Approximate values from a learned model for known or invented materials (not simulated directly):

compound; method; remark; predicted Tauc gap [eV]
glassy Zr27.5Al3.7Ti2.7O66; ML-r²SCAN with HSE06's shift; "a learned potential made the glass; this method failed a lab check"; 4.6